Neural-network predictions.

## RaCo<sub>2</sub>F<sub>6</sub> in P-31m, No. 162
ML-HSE06 results
predicted band gap: 4.88 eV